Rough figures, taken from calculations and perturbed at random

Q: What does approximate r2SCAN give for As interstitial in the +5 charge state in HfZrO4 (ordered ferroelectric)?
A: The kinetic barrier to long-range diffusion (along [1 0 0]) is 2.3 eV.

Task: estimate the approximate HSE06 result for Ru atom at an interstitial site with charge +1 in La2O3 (hexagonal, unpaired electrons: 1).
Answer: activation energy for migration (within the (0 0 1) plane) 2.21 eV

Q: What does approximate r2SCAN give for interstitial Pd diffusion in SrTiO3 [I4/mcm] (tetragonal, charge +2)?
A: The energy barrier for diffusion (excluding formation) (in all three dimensions) is 2.98 eV.

Q: What does approximate r2SCAN give for Ge_Ni–V_Ni pair in fcc Ni?
A: The migration barrier (in all three dimensions) is 1.33 eV.

Q: What does approximate r2SCAN give for the Sn_Ti-V_Ti pair in Ti [P63/mmc] (hcp)?
A: The migration barrier (within the (0 0 1) plane) is 0.69 eV.

Task: estimate the approximate HSE06 result for vacancy-mediated La_Al (V_Al partner) in the -3 charge state in α-Al2O3 (remark: The lowest form has the vacancy as far from the guest as the definition allows, so they may repel, and be kept together only by the definition).
Answer: activation energy for migration (in all three dimensions) 2.92 eV

Q: What does approximate r2SCAN give for Al_Si–V_Si pair with charge -1 in 4H-SiC (unpaired electrons: 2)?
A: The migration enthalpy (within the (0 0 1) plane) is 4.82 eV.

Task: estimate the approximate r2SCAN result for Cl atom at an interstitial site in the +1 charge state in Ge [Fd-3m] (diamond-cubic).
Answer: migration enthalpy (in all three dimensions) 2.09 eV

Task: estimate the approximate r2SCAN result for Mg(i), q = +2 in ZnSe (zinc-blende).
Answer: migration barrier (in all three dimensions) 0.74 eV

Task: estimate the approximate HSE06 result for interstitial Na atoms carrying total charge +1 in YF3 [Pnma] (orthorhombic).
Answer: migration enthalpy (along [0 1 0]) 0.85 eV

Q: What does approximate r2SCAN give for diffusing Ag interstitials carrying total charge 0 in SiO2 (α-quartz, unpaired electrons: 1) (remark: The lowest form's or the saddle's largest moves, in the smaller cell and then in HSE06, add up to over 0.8 Å, so HSE06's value is less sure)?
A: The kinetic barrier to long-range diffusion (along [0 0 1]) is 0.11 eV.

Q: What does approximate r2SCAN give for diffusing F interstitials with charge +1 in ZrSiO4 (zircon-type) (remark: At the highest saddle the closed shell isn't the lowest electronic state)?
A: The hopping barrier for long-range diffusion (along [0 1 0]) is 2.18 eV.